Learned estimates of DFT results for real and hypothetical materials (not calculations):

Calculations on monoclinic Sn2MgSe4 (C2/c) with ML-r2SCAN (remark: without LO-TO splitting) yield a maximum zone-center phonon frequency (no LO-TO splitting) of 251 cm⁻¹.
Calculations on hexagonal SnRu24Fe7 (P63/mmc) with ML-r2SCAN yield a compression modulus of 265 GPa.
Calculations on the interface of In0.6875Ga0.3125As with Ge grown on GaAs0.875P0.125(001) with ML-HSE06 + SOC (remark: this method failed a lab check) yield a conduction-band edge of Ge above that of In0.6875Ga0.3125As of 0.5 eV.
With ML-HSE06, we obtain for V on In's site in Cu2InAlS4 (I-42m) (remark: further charges may be stable) an acceptor level (0/-) above Ev of 1.4 eV.